Surrogate-model predictions (not first-principles results):

We ran ML-DFT (r2SCAN) on GaNi12Mn3 [P-1] and found that its resistivity times mean free path along worst axis is 13.8 ×10⁻¹⁶ Ω m².

We ran ML-DFT (r2SCAN) on Ni3Dy2P4 [P-4m2] and found that its resistivity times mean free path along worst axis is 25.9 ×10⁻¹⁶ Ω m².